Task: estimate the ML-r2SCAN result for a (130)-oriented surface of orthorhombic Bi2SnRh3 (Cmcm, #63).
Answer: vacuum work function 4.40 eV

Task: estimate the ML-r2SCAN result for a (11-20)-oriented surface of hexagonal In3IrMg3Ge2 (P-62m, #189).
Answer: vacuum work function 3.90 eV

Q: What does ML-r²SCAN+U give for Na2MgCoF6 (P4/mmm)?
A: The heat of formation is -3.05 eV per atom.

Task: estimate the ML-r2SCAN result for a TiRh3/InAs(001) Schottky contact.
Answer: interfacial energy per unit area (γ_int) 0.56 J m-2

Task: estimate the ML-r²SCAN and r²SCAN+rVV10 result for Li4ScPu3Se8 (R-3m).
Answer: ε_inf 7.33

Q: What does ML-DD-RSH-CAM give for interstitial H in ScTaO4 (Pnc2) (remark: further charges may be stable)?
A: The acceptor level (0/-1) above Ev is 5.81 eV.

Task: estimate the ML-r²SCAN+rVV10 result for K(110)/La2SiO5(−101) (remark: this method failed a lab check).
Answer: interfacial work of separation 0.44 J m-2

Task: estimate the ML-r2SCAN result for Ca7LaSi7As8P11 (P2/c).
Answer: mh* 0.62 m_0